Approximate values from a learned model for known or invented materials (not calculations)

With ML-r²SCAN+rVV10, we obtain for Au(111) on top of lithiophosphate-structured Li3PO4(010) (remark: this method failed a lab check) a work of separation of 0.54 J/m^2.

With ML-HSE06 with spin–orbit coupling, we obtain for a GaAs/Ga0.5625In0.4375As heterostructure, pseudomorphic on GaAs0.1875P0.8125(110) (remark: this method failed a lab check) a valence band offset of GaAs with respect to In0.4375Ga0.5625As of -0.21 eV.

Calculations on a film of YNi2(100) on AuSn(0001) with ML-r²SCAN+rVV10 (remark: this method failed a lab check) yield a work of separation of 3.15 J/m^2.

Calculations on a-(SiO2)0.586(WO3)0.309(Al2O3)0.066(Na2O)0.039 with ML-r²SCAN+rVV10 (remark: a learned potential made the glass) yield a Young modulus of 47.2 GPa.

With ML-r²SCAN+rVV10, we obtain for a-Sr34Ge15Se51 (at.%) (remark: a learned potential made the glass) a formation energy of -1.23 eV/atom.

Calculations on triclinic La6Zn6Ir3Pd8Ru (P1, no. 1) with ML-r2SCAN yield an elastic shear modulus of 30.5 GPa.

Calculations on Sr as a dilute alloying solute in cubic platinum (I-43m, no. 217) with ML-r2SCAN yield a dissolution energy from the elemental solute of -0.76 eV.

With ML-r²SCANh, we obtain for monoclinic InGa3N4 (Cm, no. 8) a clamped-ion dielectric permittivity ε(∞) of 5.59.

With ML-r²SCAN+rVV10 with HSE06 band edges, we obtain for a HfTe2(0001)/GaAs(110) Schottky contact (remark: this method failed a lab check) a φBn of 0.99 eV.

With ML-r2SCAN, we obtain for a largely disordered Re3Ca gate on amorphous HfSiO4 (remark: a learned potential made the glass) an unrelaxed Wad of 3.16 J/m^2.

Calculations on BL TeSe3 with ML-r²SCAN+rVV10 (remark: this method failed a lab check) yield a work of separation of 0.319 J/m^2.

Calculations on a-Si0.84B0.16O0.15N1.18 with ML-r2SCAN (remark: a learned potential made the glass) yield a static relative permittivity of 7.8.

With ML-r2SCAN, we obtain for Sn as a dilute alloying solute in hexagonal rhenium (P6_3/mmc, no. 194) a dissolution energy from the elemental solute of 1.31 eV.

With ML-r2SCAN, we obtain for amorphous In44Sn35Zn21 oxide (remark: a learned potential made the glass) a static relative permittivity of 15.5.

With ML-r²SCAN+rVV10, we obtain for the (001) monoclinic Ag2In2SeO3 surface (C2, no. 5) a surface energy γ of 0.72 J/m^2.

With ML-r2SCAN, we obtain for a largely disordered La3Mo gate on amorphous HfO2, with 2 interfacial O atoms per nm² (remark: a learned potential made the glass; this method failed a lab check) an effective workfunction Φ_eff of 3.29 eV.

With ML-HSE06 with spin–orbit coupling, we obtain for AlSb/In0.0625Ga0.9375As0.3125Sb0.6875 on GaSb(001) (remark: this method failed a lab check) a valence band offset of AlSb with respect to In0.0625Ga0.9375As0.3125Sb0.6875 of -0.38 eV.

Calculations on U2TiC2 (I4/mmm) with ML-HSE06 yield an estimated band gap of 0.00 eV.

Calculations on amorphous Si51La26B23 oxynitride with 52% N with ML-r²SCAN+rVV10 (remark: a learned potential made the glass) yield a Young modulus of 102 GPa.

With ML-r2SCAN, we obtain for orthorhombic IrPtGa3 (Pnc2, no. 30) an electrical resistivity at 300 K of 29.6 micro-ohm cm.

Calculations on amorphous Ge–Ba–O (28.3 at.% Ge, 7.5 at.% Ba and 64.2 at.% O) with ML-r²SCAN+rVV10 (remark: a learned potential made the glass) yield a Young modulus of 52.4 GPa.

With ML-r2SCAN, we obtain for the (211) orthorhombic Na2F5 surface (Pnma, no. 62) an ionization energy of 8.39 eV.

Calculations on a-Ge27As25Se48 (at.%) with ML-r²SCAN+rVV10 (remark: a learned potential made the glass) yield a formation energy of -0.09 eV/atom.

With ML-r2SCAN, we obtain for a crystalline HfAlC2 gate on amorphous HfO2 (remark: a learned potential made the glass) an unrelaxed Wad of 3.27 J/m^2.

With ML-r2SCAN, we obtain for a-(Al2O3)0.761(ZrO2)0.165(Ta2O5)0.073 (remark: a learned potential made the glass) a static relative permittivity of 10.7.

With ML-r²SCAN+rVV10, we obtain for BL GeTe (remark: this method failed a lab check) a work of separation of 0.343 J/m^2.

Calculations on Cu as a dilute alloying solute in bcc niobium metal with ML-r2SCAN yield a dissolution energy from the elemental solute of 0.46 eV.

Calculations on a TaC(100)/BaSb2O6(11-20) Schottky contact with ML-r²SCAN+rVV10 with HSE06 band edges (remark: this method failed a lab check) yield a φBn of 0.90 eV.

Calculations on BiF3(101)/6H SiC(0001)A, lattice match 2 with ML-r²SCAN+rVV10 with HSE06 band edges yield a valence band offset of BiF3 with respect to SiC of -2.91 eV.

With ML-r2SCAN, we obtain for amorphous In87Fe8W5 oxide (remark: a learned potential made the glass) a static relative permittivity of 17.0.

Calculations on amorphous SiO2/HfO2 with an oxide layer of 75% Sc and 25% Bi with ML-r2SCAN (remark: a learned potential made the glass; this method failed a lab check; the HfO2 is largely crystalline) yield a ΔVt of -0.307 V.

With ML-HSE06 with spin–orbit coupling, we obtain for an In0.1875Ga0.8125As0.75P0.25/AlAs heterostructure, pseudomorphic on InP(001) (remark: this method failed a lab check) a conduction band offset of AlAs with respect to In0.1875Ga0.8125As0.75P0.25 of 0.39 eV.